Neural-network predictions for known or invented materials (not calculations):

crystalline Al₃Pd on top of Al₂O₃, with 7 O/nm² at the interface by ML-r²SCAN (remark: a learned potential made the glass) → rigid work of separation 2.86 J m-2
crystalline MoReTa2 on amorphous HfO2 by ML-r²SCAN (remark: a learned potential made the glass) → rigid work of separation 3.28 J m-2
ReTi on top of ZrO₂, with 2 O/nm² at the interface by ML-r²SCAN (remark: a learned potential made the glass) → rigid work of separation 4.17 J m-2
Pd on top of Al₂O₃, with 7 O/nm² at the interface by ML-r²SCAN (remark: a learned potential made the glass) → rigid work of separation 1.54 J m-2
BeY on top of Al₂O₃, with 7 O/nm² at the interface by ML-r²SCAN (remark: a learned potential made the glass) → rigid work of separation 2.67 J m-2
V₃Pt on top of ZrO₂, with 7 O/nm² at the interface by ML-r²SCAN (remark: a learned potential made the glass) → rigid work of separation 3.15 J m-2
crystalline PtC on amorphous ZrO2 by ML-r²SCAN (remark: a learned potential made the glass) → rigid work of separation 1.94 J m-2
Mo₃Ga on top of SiO₂ by ML-r²SCAN (remark: a learned potential made the glass) → rigid work of separation 0.64 J m-2
NbOs on amorphous HfO2 by ML-r²SCAN (remark: a learned potential made the glass) → rigid work of separation 3.14 J m-2
Sn₃Ag on top of HfSiO₄ by ML-r²SCAN (remark: a learned potential made the glass) → rigid work of separation 0.22 J m-2
La on top of Al₂O₃, with 2 O/nm² at the interface by ML-r²SCAN (remark: a learned potential made the glass) → rigid work of separation 3.31 J m-2
Mn3Sr on amorphous HfO2 with 7 O/nm² between them by ML-r²SCAN (remark: a learned potential made the glass) → rigid work of separation 2.73 J m-2